Crystal & Space group & Case & Theory & Remark & Result \\
\hline
AgTa2F12 & P-1, No. 2 & - & ML-HSE & - & predicted band gap 3.37 eV \\
Ti2Ga5Ge & P4/nmm, No. 129 & - & ML-r²SCAN & - & shear modulus 81 GPa \\
Al2SbAsO8 & P2, No. 3 & - & ML-HSE & - & predicted band gap 4.27 eV \\
Cr4Sn3O12 & P1 & neutral O vacancy, O-rich & ML-r²SCAN & - & formation energy 4.30 eV \\
Ni2BeCr(100) surface & P2_1/m, No. 11 & - & an ML model of the study of adsorption in HSE06+D4 (starting from r2SCAN's structures) & - & adsorption energy of H by HSE06+D4 -0.92 eV \\
GeBPO5 & Pna21 & - & ML-r²SCAN & - & mean electron effective mass 1.75 m_e \\
Y6Ge4SiSe & Cmcm, No. 63 & - & ML-r2SCAN, quasi-harmonic to first order & - & mean linear thermal expansion at 300 K by r2SCAN 11.9 10⁻⁶/K \\
MgSe/AlAs heterojunction on Ge(110) & - & - & ML-HSE06 + spin-orbit coupling & this method failed a lab check & hole barrier from the first layer into the second -1.45 eV \\